Properties predicted by machine learning for possibly hypothetical materials (not calculations)

According to ML-r2SCAN with HSE06's shift, a-Si$_{21}$Te$_{65}$Se$_{14}$ (at.%) (remark: a learned potential made the glass; this method failed a lab check) has an estimated optical band gap E$_{g}$ from the Tauc plot of 0.9 eV.